K2RaIrO4 [I-4m2]
functional: ML-r²SCAN shifted to the HSE06 gap
direct-transition absorption onset at α = 1 × 10⁴ cm⁻¹: 2.52 eV

Cu2SnF8 [C2/m]
functional: ML-hybrid DFT (HSE06)
Δn: 0.057

NbSiO [Cmcm]
functional: ML-DFT (r2SCAN)
ωp,max: 5.56 eV

RuSb6Bi2 [P-62m]
functional: ML-r²SCAN+rVV10
volume-specific absorption cross-section σ_abs/V of a small sphere in H₂O (700–1350 nm): 2.92 μm²/μm³

RbAg2ReCl8 [C2/m]
functional: ML-r²SCAN+rVV10
magnetic moment per atom: 0.067 μB per atom

(20-1)-oriented In2CrO6 surface [C2/c], from the bulk band edges
functional: ML-hybrid DFT (HSE06)
electron affinity (EA): 5.46 eV

Li2Mg18Se16S3 [Fm-3m]
functional: ML-r²SCAN+rVV10
highest LO phonon frequency at Γ: 352 1/cm

Ba8CaCu [Pmmm]
functional: ML-DFT (r2SCAN)
C44: 5.8 GPa